Estimates, from a fitted model

# ML-estimated melting point [kelvin]; ML-estimated compression modulus [gigapascals]; ML-estimated highest Γ-point phonon frequency [wavenumbers]
Al1 I1 S1 is 951 14 560
B1 Ca1 is 1742 56 680
Ca1 In3 is 981 43 170
Al8 V3 is 1694 120 390
Ag1 S2 Tm1 is 1477 65 290
Cd2 O6 V1 Y1 is 1504 120 800
Ag1 Br1 I2 is 459 15 170
B2 Fe5 is 1683 210 680
Rb9SbS6 is 967 18 290
Au1 Cr1 Ge1 is 1069 100 230
Mn2B0.8Sb0.2 is 1645 160 610
Cl5 P1 is 252 7.5 610
F6 In1 Sb1 is 661 19 600
Ca1 S5 Si2 is 1125 42 590
Cu0.92Al0.414Cr1.656S4 is 1518 100 420
Pb2 Yb1 is 1107 45 130
Nd2S9W3 is 1763 80 440
P2Te3 is 642 28 330
Ba0.2Cu1.72O0.9N0.18 is 1298 80 760
PI3O is 429 10 860
Sn1 Te7 Zr3 is 1423 32 220
Ce1 Pt3 Si5 is 1682 160 420
Ba3 Mo1 O6 is 1904 90 780
TaEuO4 is 2200 170 800
YLuTe3 is 1698 42 170
Ta1.7Mn1.3 (space group P6_3/mmc, no. 194) is 2086 200 310
Br3 Lu1 (space group C2/m, no. 12) is 1193 17 210
AsPt is 1155 150 220
Br1 Ce1 Te1 is 1520 43 170
Co2 P1 Sn1 is 1260 150 400
Rb3TbCl6 is 1073 16 260
Mg1 Sb2 Te4 is 895 34 200